Compound  Symmetry  Case  Method  Remark  E(0/-) - E_VBM [eV]
Cd1 Cu2 Ge1 Se2 Te2  C2  Al on the Ge site (Al_{Ge})  ML-HSE06  further charges may be stable  0.04
Ba1 Be3 Te4  P-43m  Ba-on-Te antisite defect (Ba_{Te})  ML-HSE06  further charges may be stable  1.76
O17 Pt3 Se3 Te1  R3m  Pt-on-O antisite defect (Pt_{O})  ML-HSE06  further charges may be stable  1.98
Bi4 O8 Si1  C2/m  N on the O site (N_{O})  ML-HSE06  further charges may be stable  0.90
O7 Sc2 Sn2  Fd-3m  Sn-site vacancy (V_{Sn})  ML-HSE06  further charges may be stable  1.76
Ge1 O3 Se1  P21/m  H at an interstitial site (H_{i})  ML-HSE06  further charges may be stable  2.78
Al2 Cu2 Se3 Te1  C2  Te-site vacancy (V_{Te})  ML-DD-RSH-CAM  further charges may be stable  1.82
O3 Sn1 Ti1  P21/m  vanadium on the Ti site  ML-HSE06  further charges may be stable  1.65
Na1 Nb1 S3  Pnma  W on the Nb site (W_{Nb})  ML-r2SCAN+rVV10 with HSE06 band edges  further charges may be stable  1.26
La2 Se3  R-3m  C on the Se site (C_{Se})  ML-HSE06  further charges may be stable  1.45
Ge1 Ir1 Se1  P21  N on the Se site (N_{Se})  ML-r2SCAN with HSE06 band edges  further charges may be stable  0.34
K3 Nb1 Se4  Pnma  B on the Nb site (B_{Nb})  ML-r2SCAN+rVV10 with HSE06 band edges  further charges may be stable  1.32
As1 Li1 Mg1 O4  I-4  Si on the As site (Si_{As})  ML-r2SCAN with HSE06 band edges  further charges may be stable  2.66
Cu2 Mg1 S4 Sn1  I-42m  vanadium on the Sn site  ML-DD-RSH-CAM  further charges may be stable  0.72
Ba1 H2 S2  P-3m1  F on the S site (F_{S})  ML-r2SCAN+rVV10 with HSE06 band edges  further charges may be stable  2.67
O1 Sr1  Fm-3m  Na on the Sr site (Na_{Sr})  ML-DD-RSH-CAM  further charges may be stable  1.73
trirutile ZnTa2O6  -  Ti on the Ta site (Ti_{Ta})  ML-DD-RSH-CAM  further charges may be stable  1.32
Ge1 Pd1 S3  C2/m  Al on the Ge site (Al_{Ge})  ML-HSE06  further charges may be stable  0.31
In2 S4 Sr1  Fddd  Li on the Sr site (Li_{Sr})  ML-r2SCAN+rVV10 with HSE06 band edges  further charges may be stable  0.68
cubic double perovskite Sr2ZnMoO6  -  K on the Sr site (K_{Sr})  ML-DD-RSH-CAM  further charges may be stable  1.50
Se8 Sr6 Zr1  Fm-3m  C on the Se site (C_{Se})  ML-r2SCAN+rVV10 with HSE06 band edges  further charges may be stable  1.54
Sb3O4Cl  P2/c  Sb vacancy  ML-r2SCAN with HSE06 band edges  further charges may be stable  0.96
Ca1 N8 O1 Si6  Imm2  O-site vacancy (V_{O})  ML-DD-RSH-CAM  further charges may be stable  5.54
Mn1 O2 Y1  P63/mmc  Mn-site vacancy (V_{Mn})  ML-r2SCAN with HSE06 band edges  further charges may be stable  1.05